Crystal, Method, Remark, Vth change [V]
a-SiO2/a-HfO2 interface with Ti–P oxide interlayer (cation ratio 50:50), ML-r2SCAN, a learned potential made the glass; this method failed a lab check; the HfO2 is largely crystalline, -0.302
a-SiO2/a-HfO2 interface with Ag–Zr oxide interlayer (cation ratio 50:50), ML-r2SCAN, a learned potential made the glass; this method failed a lab check; the HfO2 is largely crystalline, -0.677
a-SiO2/a-HfO2 interface with Al–Sn oxide interlayer (cation ratio 75:25), ML-r2SCAN, a learned potential made the glass; this method failed a lab check; the HfO2 is largely crystalline, 0.088
amorphous SiO2/HfO2 with an oxide layer of 75% Ta and 25% Ce, ML-r2SCAN, a learned potential made the glass; this method failed a lab check; the HfO2 is largely crystalline, -0.384
amorphous SiO2/HfO2 gate stack with 10.9×10¹⁴ cations/cm² in its 50% Eu–50% Na oxide dipole layer, ML-r2SCAN, a learned potential made the glass; this method failed a lab check; the HfO2 is largely crystalline, -1.084
BeO_x-inserted amorphous SiO2/HfO2 at a cation dose of 10.9×10¹⁴ cm⁻², ML-r2SCAN, a learned potential made the glass; this method failed a lab check; the HfO2 is largely crystalline, 0.054
a-SiO2/a-HfO2 interface with P–Ta oxide interlayer (cation ratio 75:25), ML-r2SCAN, a learned potential made the glass; this method failed a lab check; the HfO2 is largely crystalline, -0.524
amorphous SiO2/HfO2 with an oxide layer of 75% Gd and 25% Tl, ML-r2SCAN, a learned potential made the glass; this method failed a lab check; the HfO2 is largely crystalline, -0.635
a-SiO2/a-HfO2 interface with Rb–Mg oxide interlayer (cation ratio 50:50), ML-r2SCAN, a learned potential made the glass; this method failed a lab check; the HfO2 is largely crystalline, -1.316
amorphous SiO2/HfO2 gate stack with 3.6×10¹⁴ cations/cm² in its 50% Li–50% La oxide dipole layer, ML-r2SCAN, a learned potential made the glass; this method failed a lab check; the HfO2 is largely crystalline, -0.775
amorphous SiO2/HfO2 with an oxide layer of 75% Ti and 25% Ca, ML-r2SCAN, a learned potential made the glass; this method failed a lab check; the HfO2 is largely crystalline, -0.266
amorphous SiO2/HfO2 with an oxide layer of 50% Cs and 50% Y, ML-r2SCAN, a learned potential made the glass; this method failed a lab check; the HfO2 is largely crystalline, -1.211
amorphous SiO2/HfO2 with an oxide layer of 50% Cs and 50% Ta, ML-r2SCAN, a learned potential made the glass; this method failed a lab check; the HfO2 is largely crystalline, -1.194
amorphous SiO2/HfO2 with an oxide layer of Y, ML-r2SCAN, a learned potential made the glass; this method failed a lab check; the HfO2 is largely crystalline, -0.389
a-SiO2/a-HfO2 interface with Bi–Sr oxide interlayer (cation ratio 50:50), ML-r2SCAN, a learned potential made the glass; this method failed a lab check; the HfO2 is largely crystalline, -1.039
amorphous SiO2/HfO2 with an oxide layer of 50% La and 50% P, ML-r2SCAN, a learned potential made the glass; this method failed a lab check; the HfO2 is largely crystalline, -0.490
amorphous SiO2/HfO2 with an oxide layer of 75% Ca and 25% Ba, ML-r2SCAN, a learned potential made the glass; this method failed a lab check; the HfO2 is largely crystalline, -1.045
amorphous SiO2/HfO2 gate stack with 3.6×10¹⁴ cations/cm² in its 50% Al–50% Y oxide dipole layer, ML-r2SCAN, a learned potential made the glass; this method failed a lab check; the HfO2 is largely crystalline, -0.171
amorphous SiO2/HfO2 gate stack with 3.6×10¹⁴ cations/cm² in its 50% Ce–50% U oxide dipole layer, ML-r2SCAN, a learned potential made the glass; this method failed a lab check; the HfO2 is largely crystalline, -0.389
a-SiO2/a-HfO2 interface with Ce–Ca oxide interlayer (cation ratio 50:50), ML-r2SCAN, a learned potential made the glass; this method failed a lab check; the HfO2 is largely crystalline, -0.633
amorphous SiO2/HfO2 with an oxide layer of 75% Sr and 25% Al, ML-r2SCAN, a learned potential made the glass; this method failed a lab check; the HfO2 is largely crystalline, -0.889
a-SiO2/a-HfO2 interface with Ga–Sr oxide interlayer (cation ratio 75:25), ML-r2SCAN, a learned potential made the glass; this method failed a lab check; the HfO2 is largely crystalline, -0.316
a-SiO2/a-HfO2 interface with Mg–Pr oxide interlayer (cation ratio 75:25), ML-r2SCAN, a learned potential made the glass; this method failed a lab check; the HfO2 is largely crystalline, -0.435
a-SiO2/a-HfO2 interface with Ga–Zr oxide interlayer (cation ratio 75:25), ML-r2SCAN, a learned potential made the glass; this method failed a lab check; the HfO2 is largely crystalline, 0.078
a-SiO2/a-HfO2 interface with Pa–Po oxide interlayer (cation ratio 75:25), ML-r2SCAN, a learned potential made the glass; this method failed a lab check; the HfO2 is largely crystalline, -0.605
a-SiO2/a-HfO2 interface with P–Pb oxide interlayer (cation ratio 75:25), ML-r2SCAN, a learned potential made the glass; this method failed a lab check; the HfO2 is largely crystalline, -0.700
amorphous SiO2/HfO2 gate stack with 10.9×10¹⁴ cations/cm² in its 50% Eu–50% W oxide dipole layer, ML-r2SCAN, a learned potential made the glass; this method failed a lab check; the HfO2 is largely crystalline, -0.291
a-SiO2/a-HfO2 interface with Pa–Ba oxide interlayer (cation ratio 75:25), ML-r2SCAN, a learned potential made the glass; this method failed a lab check; the HfO2 is largely crystalline, -0.457
a-SiO2/a-HfO2 interface with C–Po oxide interlayer (cation ratio 50:50), ML-r2SCAN, a learned potential made the glass; this method failed a lab check; the HfO2 is largely crystalline, -1.011
amorphous SiO2/HfO2 with an oxide layer of 75% Ba and 25% Sr, ML-r2SCAN, a learned potential made the glass; this method failed a lab check; the HfO2 is largely crystalline, -1.325
a-SiO2/a-HfO2 interface with In–Sn oxide interlayer (cation ratio 75:25), ML-r2SCAN, a learned potential made the glass; this method failed a lab check; the HfO2 is largely crystalline, -0.126
a-SiO2/a-HfO2 interface with Ga–Ge oxide interlayer (cation ratio 75:25), ML-r2SCAN, a learned potential made the glass; this method failed a lab check; the HfO2 is largely crystalline, 0.111